Estimates, from a fitted model

For each compound: ML-estimated heat conductivity [W/(m K)]; ML-estimated atomic volume [Å³ per atom]; ML-estimated bulk modulus K [GPa]
Cs3 Ni3 Sb4 is 6.4, 32.3, 25.5
Hf3MgO12SiSr3 is 2.28, 12.77, 156
Y0.98Sc0.02VO4 is 9.2, 13.26, 134
Bi1 O1 S1 Sn1 is 8.0, 22.0, 54
Cu4 P1 Sm1 is 25.3, 14.69, 116
CrP0.96Si0.04S4 is 4.43, 20.6, 28.1
B2 Li2 P4 Rb7 Sb1 is 0.97, 31.7, 17.0
Sc₀.₅Bi₁.₅Si₂O₇ is 1.66, 13.49, 75